Estimates, from a fitted model

# ML-estimated highest Γ-point phonon frequency [cm⁻¹]; ML-estimated thermal conductivity [W/(m K)]; ML-estimated formation enthalpy [eV atom⁻¹]; ML-estimated Debye temperature θ_D [K]
Ba3Mg5Zn2F20 is 560, 1.80, -3.73, 390
LiSmV4O12 is 990, 2.49, -2.65, 390
NaBi0.84Sb0.16S2 is 270, 0.77, -0.75, 230
BaHBrO is 2400, 1.64, -2.26, 180
NbPO is 600, 8.5, -1.74, 520
K0.75Na0.25V2O5 is 1000, 1.92, -2.47, 370
LaAg0.7Au0.3Sb2 (P4/nmm) is 150, 18.6, -0.80, 240
K2LiZn(ON)6 (Fm-3m) is 1700, 1.31, -0.73, 320